Machine-learning estimates for possibly hypothetical materials (not simulated directly).

With ML-r2SCAN+rVV10, we obtain for amorphous YSi₃ (ρ = 2.303 g/cm³) (remark: a learned potential made the glass) a Young's modulus E of 94 GPa.